Crystal; Space group; Case; Method; Remark; Formation energy with Fermi level in mid gap [eV]
CdMgS2; Cm, no. 8; point defect v_Cd, at the defect's most favorable μ limit; ML-r²SCAN+rVV10 with HSE06 band edges; further charges may be stable; 2.25